# A fitted model's guesses for known or invented materials

ML-HSE06 with spin–orbit coupling predicts that InAs0.0625P0.9375/In0.4375Al0.5Ga0.0625As on Ge(110) has an estimated band gap E_g of In0.4375Al0.5Ga0.0625As of 1.38 eV.